Estimates, from a fitted model

Columns: ML-estimated band gap energy [eV]; ML-estimated highest zone-center phonon frequency [cm⁻¹]; ML-estimated average volume per atom [Å³ per atom]; ML-estimated Debye θ [K]; ML-estimated modulus of rigidity [GPa]
NaSb3PbS6, 1.56 330 24.8 198 15.5
Zr2Y2O7, 4.80 781 13.08 582 92
GaK3P2, 1.48 356 30.2 233 10.6
Bi2ZnK2Se5, 1.25 216 29.2 169 13.9
Sr3Nb2Ge3O14, 3.84 924 13.81 408 45.1
CuAl0.35In0.65Se2, 1.42 354 23.3 236 24.1
YPTi0.02Se1.98O8, 4.80 1073 13.53 373 33.3
GaSb0.39As0.61, 0.81 261 24.8 306 41.0
Bi1.9Te0.1Se3, 0.48 178 28.4 174 18.7
PtZnHo2Ca2O8, 2.82 690 12.48 408 66
WGe2O6, 1.57 850 11.17 488 77
Y2Hf0.9Sn0.1S5, 1.64 386 20.1 325 44.0
SnS0.96O0.04, 1.13 326 24.3 221 21.2
Pb6CaC6Cl2O23, 4.21 1581 14.20 245 18.9
Li4.1Fe0.9TeO6, 2.64 712 9.37 564 62
Sr0.31Pb0.69Se, 1.15 134 29.3 192 25.9